Pm-3m KZnF3(100) on Cmc21 Sr2Nb2O7(010) / ML-r2SCAN+rVV10 with HSE06 band edges / valence band lineup (KZnF3 measured from Sr2Nb2O7) -0.50 eV
gallium phosphide (100) with an InGaP2(001) [zincblende (100)] overlayer / ML-r2SCAN+rVV10 with HSE06 band edges / valence band lineup (InGaP2 measured from GaP) -0.04 eV
hafnium triselenide (001) with a calcium fluoride (110) overlayer / ML-r2SCAN+rVV10 with HSE06 band edges / valence band lineup (CaF2 measured from HfSe3) -3.04 eV
P4/nmm BiOI(001) on F-43m InSb(100) / ML-r2SCAN+rVV10 with HSE06 band edges / valence band lineup (BiOI measured from InSb) -2.56 eV